ML-r²SCAN gives TiSn$_{7}$O$_{16}$ (P2) a shear modulus G of 96 GPa.

ML-r²SCAN predicts that amorphous SnO$_{2}$-In$_{2}$O$_{3}$-ZrO$_{2}$ (molar ratio 75.1:10.5:14.4) (remark: a learned potential made the glass) has a low-frequency dielectric constant of 15.7.

ML-r²SCAN predicts that Ta$_{2}$O$_{5}$ (C2/c) has a r2SCAN-BTE orientationally averaged lattice thermal conductivity at 300 K in the isotopically pure limit of 8.9 W/(m·K).

ML-r²SCAN gives the dilute limit of Ag doping in Co (P6$_{3}$/mmc) a ΔH$_{sol}$ (elemental solute reference) of 1.71 eV.